None of the values below was calculated or measured; each is a machine-learned estimate of what the named method would yield. Some random noise has been added.

Entry for Ta(110) on Al2O3(100) (β-gallia type) with S at 0.56 monolayer coverage between them (remark: this method failed a lab check: a work of adhesion's change between two substrates): estimated r2SCAN+rVV10 work of separation (relaxed separated slabs minus the joined interface, per unit area, with the impurity on its preferred side) = 0.4 J/m2.
The interfacial work of separation obtained with estimated r2SCAN+rVV10 for Nb(110) on ZrO2(100) (polar orthorhombic hafnia type) with 7.8 Al atoms per square nanometre between them (remark: this method failed a lab check: a work of adhesion's change between two substrates) is 1.86 J/m2.
When TiN(001) bonded to CrB-structured VB(101) with Cl at a dose of 7.4e14 cm^-2 in between (remark: this method has passed no lab check, and failed one on pairs that react) is treated with estimated r2SCAN+rVV10, the relaxed interfacial work of separation is about 0.7 J/m2.
Entry for a layer of Sb(0001) on a substrate of ruthenium diboride-structured RuB2(110) with 9.9 Cl atoms per square nanometre sandwiched between them (remark: this method has passed no lab check, and failed one on pairs that react): estimated r2SCAN+rVV10 relaxed work of separation = about 0.5 J/m2.
The estimated r2SCAN meta-GGA value of the work of separation for In(101) on Al-terminated 211 MAX-structured Ti2AlN(0001) with B at 1/4 monolayer coverage where the two meet (remark: not checked against measurements) is 0.85 J/m2.
Our estimated r2SCAN meta-GGA estimate of the interfacial work of separation for a layer of Ir(111) on a substrate of rock salt-structured KCl(001) with H at 5.1 atoms per nm² sandwiched between them (remark: not checked against measurements) is about 0.3 J/m2.
According to estimated r2SCAN+rVV10, the relaxed adhesion energy (work per area to split the interface, minimized over which surface keeps the impurity) for the CuZn(110)/rock salt-structured ZrN(001) junction incorporating S at 0.38 monolayer coverage (remark: this method has passed no lab check, and failed one on pairs that react) equals 1.7 J/m2.
For reference, the estimated r2SCAN+rVV10 relaxed separation work for an overlayer of Au(111) on rock salt-structured TiN(110) with Cl at 0.75 monolayer coverage at the buried interface (remark: this method has passed no lab check, and failed one on pairs that react) is about 0.94 J/m2.
Entry for the Tl(0001)/C40-structured TaSi2(10-11) boundary decorated with B at 0.93 monolayer coverage (remark: not checked against measurements): estimated r2SCAN meta-GGA relaxed work of separation (cost per unit area of detaching the film, with the impurity on the more favourable face) = 0.6 J/m2.
According to estimated r2SCAN+rVV10, the separation energy per unit area (after relaxation, impurity kept on the side that minimizes the energy) for a layer of Tl(0001) on a substrate of lithium metasilicate-structured Li2SiO3(100) with 1.3e15 atoms/cm² of P sandwiched between them (remark: this method failed a lab check: a work of adhesion's change between two substrates) equals 0.3 J/m2.
System: an overlayer of CoAl(110) on TiO2(101) (rutile type) with Si at 11.0 atoms per nm² at the buried interface (remark: not checked against measurements); functional: estimated r2SCAN meta-GGA; impurity-modified work of separation: about 1.0 J/m2.
If you need the relaxed separation energy per unit area for the Pb(001)/TiO2-terminated cubic perovskite-structured SrTiO3(001) boundary decorated with Ti at 1.56 monolayer coverage (remark: not checked against measurements), estimated r2SCAN meta-GGA gives 2.3 J/m2.
